- IrPd9Sn2 [P4/mmm]: ML-DFT-r2SCAN ρλ along the worst axis 29.8 ×10⁻¹⁶ Ω m²
- tetragonal AgO2PdRb5 [P4/mmm]: ML-r2SCAN+rVV10 ρλ along the worst axis 395 ×10⁻¹⁶ Ω m²
- orthorhombic Ga4In12La9Sn8 [Fmmm]: ML-DFT-r2SCAN ρλ along the worst axis 35.0 ×10⁻¹⁶ Ω m²
- MgNbAg10Pd8 [P3m1]: ML-DFT-r2SCAN ρλ along the worst axis 31.3 ×10⁻¹⁶ Ω m²